# Learned estimates of DFT results (not simulated directly)

We ran ML-HSE06 on MgZnS2 (space group P-4m2) and found that its electronic contribution to the dielectric constant is 4.43.

When NiRe₂O₈·4H₂O (space group #2) is calculated with ML-HSE06, the electronic contribution to the dielectric constant is 2.73.